Machine-learning estimates, not calculations

| formula | theory | remark | work of interfacial separation [J m⁻²] |
|---|---|---|---|
| Fm-3m NbN(100) on C2/m In2Si2O7(010) | ML-estimated r2SCAN+rVV10 | this method failed a lab check: work of separation | 2.12 |
| hexagonal Tm(10-11)/rhombohedral Ni3C(10-14) | ML-estimated r2SCAN+rVV10 | - | 4.43 |
| hexagonal Hf(10-11)/cubic MgSe(100) | ML-estimated r2SCAN+rVV10 | this method failed a lab check: work of separation | 1.62 |
| orthorhombic CuSe2(010)/cubic GaSb(100) | ML-estimated r2SCAN+rVV10 | this method failed a lab check: work of separation | 0.63 |
| CaF2-type NiSi2(111)/tetragonal CoSn2(100) | ML-estimated r2SCAN+rVV10 | - | 1.56 |
| rhombohedral B13C2(01-12)/hexagonal PdTe(10-10) | ML-estimated r2SCAN+rVV10 | - | 1.96 |
| cubic CdTe(110)/monoclinic HgCdO2(010) | ML-estimated r2SCAN+rVV10 | - | 0.66 |
| P4/mmm CoPt(101) on Pmc21 AlInN2(010) [wurtzite (10-10)] | ML-estimated r2SCAN+rVV10 | this method failed a lab check: work of separation | 1.94 |
| Cmcm YGe3(021) on R32 Ni3S2(01-12) | ML-estimated r2SCAN+rVV10 | - | 2.34 |
| Pnma ZrGe(001) on P213 RuSi(110) | ML-estimated r2SCAN+rVV10 | this method failed a lab check: work of separation | 2.64 |
| cubic ScPt3(111)/L12 ThRh3(100) | ML-estimated r2SCAN+rVV10 | - | 3.98 |
| P-3m1 Ta2C(10-10) on P63/mmc C(0001) | ML-estimated r2SCAN+rVV10 | - | 1.87 |
| hexagonal Cd(0001)/hexagonal BeO(0001)B | ML-estimated r2SCAN+rVV10 | this method failed a lab check: work of separation | 0.62 |
| Pnma Ir2Si(010) on I4/mmm MoSi2(101) | ML-estimated r2SCAN+rVV10 | - | 4.16 |
| P6/mmm NbAu2(10-11) on P4/mmm TiAl(110) | ML-estimated r2SCAN+rVV10 | - | 3.4 |
| P-3m1 SnS2(0001) on F-43m InSb(111)A | ML-estimated r2SCAN+rVV10 | - | 0.28 |
| Fd-3m ZrW2(110) on Fm-3m Cs2PbCl6(110) | ML-estimated r2SCAN+rVV10 | this method failed a lab check: work of separation | 2.04 |
| Cmc21 Si2N2O(110) on Pnma SrCaGe(001) | ML-estimated r2SCAN+rVV10 | - | 1.66 |
| tetragonal BaCu2O2(100)/M'-type GdTaO4(001) | ML-estimated r2SCAN+rVV10 | - | 1.24 |
| cubic LaTe(100)/cubic CoSi(100) | ML-estimated r2SCAN+rVV10 | - | 2.23 |
| tetragonal ZnGeAs2(110)/cubic AlP(110) | ML-estimated r2SCAN+rVV10 | - | 1.94 |
| Immm Ti3B4(001) on Fm-3m CoSi2(110) | ML-estimated r2SCAN+rVV10 | - | 3.7 |
| Fm-3m TiC(100) on Fm-3m PbS(100) | ML-estimated r2SCAN+rVV10 | this method failed a lab check: work of separation | 0.82 |
| tetragonal Ta2Se(001)/D8m W5Si3(110) | ML-estimated r2SCAN+rVV10 | - | 1.22 |
| rhombohedral NiS(02-21)/trigonal Co2AlSi2(0001) | ML-estimated r2SCAN+rVV10 | - | 1.66 |
| MgCu2-type ScNi2(110)/hexagonal CdSe(11-20) | ML-estimated r2SCAN+rVV10 | this method failed a lab check: work of separation | 2 |
| Pm-3m SrTiO3(100) on I41/amd ThCl4(001) | ML-estimated r2SCAN+rVV10 | - | 0.95 |
| cubic RuAl(100)/hexagonal YB2(10-11) | ML-estimated r2SCAN+rVV10 | - | 4.95 |
| hexagonal ZrNi3(0001)/tetragonal CoSn2(100) | ML-estimated r2SCAN+rVV10 | - | 2.62 |
| B35 CoSn(0001)/hexagonal BeO(0001)A | ML-estimated r2SCAN+rVV10 | this method failed a lab check: work of separation | 2.51 |
| rhombohedral LaAlO3(11-20)/cubic CsBr(110) | ML-estimated r2SCAN+rVV10 | - | 0.48 |
| hexagonal TaB2(10-11)/NaCl-type TbAs(100) | ML-estimated r2SCAN+rVV10 | - | 1.55 |